Values estimated by a neural network (not simulated directly):

compound; symmetry; case; method; remark; result
In2GaSb3; I-4m2; Sb_In; ML-r2SCAN+rVV10 with HSE06 band edges; further charges may be stable; transition level above valence band (+1/0) 0.38 eV
cubic HfN (100)/trigonal BaMg2Sb2 (10-11) Schottky contact; -; -; ML-r2SCAN+rVV10 with HSE06 band edges; this method failed a lab check; electron barrier -0.01 eV